Within ML-r2SCAN meta-GGA, Si(111) with a Ta<sub>5</sub>As<sub>4</sub> overlayer, with interfacial Se is found to have an interfacial energy per unit area (γ<sub>int</sub>) of 0.87 J/m².
Na<sub>4</sub>Au<sub>2</sub>SbAs [Amm2, No. 38] was studied in ML-HSE06 hybrid DFT, where its predicted energy gap equals 0.78 eV.
A vacancy on the F sublattice (V<sub>F</sub>) in RbZnRhF<sub>8</sub> [Pna2<sub>1</sub>, No. 33] was studied in ML-HSE06 hybrid DFT (remark: further charges may be stable), where its acceptor ionization energy (0/−1) equals 2.57 eV.
Within ML-r2SCAN meta-GGA, the (2 1 1) surface of Co<sub>2</sub>IrSi [F-43m, No. 216] is found to have a WF of 4.74 eV.
TmAu<sub>2</sub>In [Fm-3m, No. 225] was studied in ML-r2SCAN meta-GGA, where its K<sub>0</sub> equals 108 GPa.
gallium sesquitelluride (Ga<sub>2</sub>Te<sub>3</sub>) [Cc, No. 9] was studied in ML-HSE06 hybrid DFT, where its predicted energy gap equals 1.29 eV.
Within ML-r2SCAN meta-GGA, amorphous Fe-B-C (30 at.% B and 7 at.% C, balance Fe) (remark: a learned potential made the glass) is found to have a volumetric mass density of 7.00 g/cm3.
The (11-1) surface of BiInSb2 [Pm] (from the bulk band edges) was studied in ML-r2SCAN meta-GGA, where its ionization energy equals 4.49 eV.
Within ML-r2SCAN meta-GGA, Rb<sub>6</sub>Te<sub>7</sub> [P2<sub>1</sub>/m, No. 11] is found to have a formation energy from the elements of -0.96 eV atom⁻¹.
distorted antiperovskite Ca<sub>3</sub>AsN(110) with a rhombohedral SrSn<sub>2</sub>As<sub>2</sub>(0001) overlayer was studied in ML-r²SCAN+rVV10 (remark: this method failed a lab check), where its interface separation energy equals 0.70 J/m².
Within ML-r2SCAN meta-GGA, the (11-20) surface of AgNi<sub>6</sub>S<sub>8</sub> [R-3, No. 148] is found to have a WF of 5.58 eV.
LaZn<sub>2</sub>GaGe [Imm2, No. 44] was studied in ML-r2SCAN meta-GGA, where its plasma frequency ω<sub>p</sub> equals 3.43 eV.